ML-DD-RSH-CAM predicts that antimony on the germanium site in Ge3TeSe2 (P3m1, No. 156) (remark: further charges may be stable) has an acceptor level (0/-) above Ev of 0.5 eV.
ML-r2SCAN with HSE06 band edges gives Ag vacancy in AgGaS2 (Pna21) (remark: further charges may be stable) an acceptor level (0/-) above Ev of 0.2 eV.